Machine-learning estimates, not calculations

| Crystal | Functional | Remark | Work of separation [J m⁻²] |
|---|---|---|---|
| cubic magnesium stannide (110)/monoclinic scandium tantalate (010) stack | ML-r2SCAN+rVV10 | - | 0.7 |
| CuPd(110) on BaO(001) (rock salt structure) | ML-r2SCAN+rVV10 | this method failed a lab check: a work of adhesion's change between two substrates | 1 |